formula & functional & remark & unrelaxed work of separation [J/m²] \\
\hline
largely disordered SrTi on amorphous ZrO2 & ML-r²SCAN & a learned potential made the glass & 3.99 \\
Al3Sr electrode on amorphous HfO2 & ML-r²SCAN & a learned potential made the glass & 1.93 \\
NiW on amorphous HfO2 & ML-r²SCAN & a learned potential made the glass & 2.43 \\
largely disordered Lu3Nb electrode on amorphous HfO2 & ML-r²SCAN & a learned potential made the glass & 4.56 \\
crystalline Ag3Ta electrode on amorphous HfO2, with 7 interfacial O atoms per nm² & ML-r²SCAN & a learned potential made the glass & 3.52 \\
AlCu electrode on amorphous Al2O3 & ML-r²SCAN & a learned potential made the glass & 1.43 \\
Pt3W electrode on amorphous SiO2 & ML-r²SCAN & a learned potential made the glass & 0.48 \\
Mn3Ba on amorphous Al2O3 & ML-r²SCAN & a learned potential made the glass & 1.74 \\
crystalline ZrN on amorphous HfSiO4 & ML-r²SCAN & a learned potential made the glass & 1.52 \\
crystalline Mo3TiN4 electrode on amorphous Al2O3 & ML-r²SCAN & a learned potential made the glass & 1.44 \\
Ni3Fe electrode on amorphous HfO2 & ML-r²SCAN & a learned potential made the glass & 1.99 \\
Zr3La on amorphous ZrO2 & ML-r²SCAN & a learned potential made the glass & 3.61 \\
Ru3Mo electrode on amorphous ZrO2 & ML-r²SCAN & a learned potential made the glass & 2.34 \\
crystalline PtWC2 on amorphous Al2O3 & ML-r²SCAN & a learned potential made the glass & 1.21 \\
CoCa electrode on amorphous HfO2 & ML-r²SCAN & a learned potential made the glass & 2.54 \\
crystalline TaW on amorphous Al2O3 & ML-r²SCAN & a learned potential made the glass & 3.03 \\
crystalline WAlC2 on amorphous HfSiO4 & ML-r²SCAN & a learned potential made the glass & 1.29 \\
crystalline Fe3GaC4 electrode on amorphous HfO2, with 7 interfacial O atoms per nm² & ML-r²SCAN & a learned potential made the glass & 2.70 \\
TiSi electrode on amorphous ZrO2 & ML-r²SCAN & a learned potential made the glass & 2.46 \\
Sb3Pd electrode on amorphous Al2O3 & ML-r²SCAN & a learned potential made the glass & 0.19 \\
Hf3Ta on amorphous HfSiO4 & ML-r²SCAN & a learned potential made the glass & 3.07 \\
Cd3Ir electrode on amorphous SiO2 & ML-r²SCAN & a learned potential made the glass & 0.21 \\
Mn3Ta electrode on amorphous Al2O3 & ML-r²SCAN & a learned potential made the glass & 2.63 \\
crystalline Ru3Ti electrode on amorphous HfO2 & ML-r²SCAN & a learned potential made the glass & 2.91 \\